Formula, Functional, Remark, Valence offset (film less substrate) [eV]
"orthorhombic CaTiO₃(010) deposited on tetragonal NiSi₃P₄(102), lattice match 2", ML-r2SCAN+rVV10 with HSE06 band edges, -, -3.05
cubic Lu₂Ti₂O₇(110) deposited on rhombohedral RbDyS₂(11-20), ML-r2SCAN+rVV10 with HSE06 band edges, 4f levels left out, -2.09
SiC(110) [F-43m] deposited on hexagonal InN(11-20), ML-r2SCAN+rVV10 with HSE06 band edges, -, 0.16
"rhombohedral Ba₃Nb₂O₈(01-12) deposited on cubic CsF(100), lattice match 2", ML-r2SCAN+rVV10 with HSE06 band edges, -, 0.98